Estimated by a model fitted to DFT

compound	system	method	result
ZrO2	interstitial Re [+3], monoclinic	ML-predicted HSE06	energy barrier for diffusion (excluding formation) 3.08 eV
3C-SiC	W on interstitial sites carrying total charge +6	estimated r2SCAN	kinetic barrier to long-range diffusion 3.42 eV